These calculated values have been blurred a little, so none is exact

ZrSiO4 in I41/amd, migration of interstitial Hf, zircon-type, charge +2 / approximate r2SCAN (remark: In r2SCAN a form with the displaced host atom further from the guest, or the host further rearranged, lies up to 0.1 eV below the lowest compact form) / migration barrier (along [0 0 1]): 0.3 eV